Q: What does ML-r2SCAN+rVV10 give for Mn2Ge2B4AsP3N4 in I-42d, #122?
A: The bulk over shear modulus is 1.5.